Machine-learning estimates for known or invented materials

We ran ML-r2SCAN meta-GGA on glassy BaGeWO$_x$ (Ba:Ge:W = 52:36:12) (remark: a learned potential made the glass) and found that its static relative permittivity is 11.9.

We ran ML-DFT (PBEsol) on CuNi$_3$Mg$_2$ [R$\bar{3}$m] and found that its ΔE$_f$ is -0.16 eV atom⁻¹.

We ran ML-r2SCAN meta-GGA on AgTeF6 [Fm-3m] and found that its estimated band gap is 0.00 eV.

When the (11-20) surface of Cu4GeP10 [R3m] is calculated with ML-r2SCAN meta-GGA, the ionisation energy is 5.13 eV.

We ran ML-r2SCAN+rVV10 on the (20$\bar{1}$) face of InMg$_2$TlSe$_4$ [Cm] and found that its specific surface energy is 0.44 J m⁻².

When SrCa$_3$C$_4$O$_{12}$ [R32] is calculated with ML-r2SCAN meta-GGA, the static relative permittivity is 9.0.

When AuRh$_9$CuFe$_3$La$_8$ [P4mm] is calculated with ML-r2SCAN meta-GGA, the ΔE$_f$ is -0.54 eV atom⁻¹.

We ran ML-r2SCAN meta-GGA on the (111) face of Mn$_6$Ba [Pm$\bar{3}$m] and found that its E$_{ads}$(O) from r2SCAN is -2.00 eV.

When orthorhombic Si$_2$N$_2$O(100) with a hexagonal CdBr$_2$(0001) [4H polytype] overlayer, fit 3 is calculated with ML-r2SCAN+rVV10 with HSE06 band edges, the hole barrier from CdBr$_2$ into Si$_2$N$_2$O is 1.90 eV.

We ran ML-r2SCAN with HSE06 band edges on a F dopant on a Te site (F$_{Te}$) in petzite AuAg$_3$Te$_2$ (remark: further charges may be stable) and found that its charge-state transition level (0/1-) referenced to the VBM is 0.58 eV.

We ran ML-r2SCAN meta-GGA on Ir$_6$Ga$_2$Fe [P$\bar{6}$2m] and found that its ΔE$_f$ is -0.10 eV atom⁻¹.

When TaMg$_3$O$_5$ [P1] is calculated with ML-r2SCAN and HSE06, the static relative permittivity is 15.7.

When the (111) face of AlZnHf$_2$ [Amm2] is calculated with ML-RPBE, the adsorption energy of atomic sulfur at the GGA-RPBE level is -2.90 eV.

When P63mc MoN(10-10) on P42/mnm Bi2MgO6(110) is calculated with ML-r2SCAN+rVV10 (remark: this method failed a lab check), the work of separation is 4.35 J m⁻².

When the (201) surface of Sc4Se3S2 [C2/m] is calculated with ML-r2SCAN meta-GGA, the electron work function is 3.74 eV.

When the interface between Pd(111) and Y$_2$SiO$_5$($\bar{1}$11) (X2 oxyorthosilicate type) is calculated with ML-r2SCAN+rVV10 with HSE06 band edges, the Schottky barrier to the conduction band is 3.69 eV.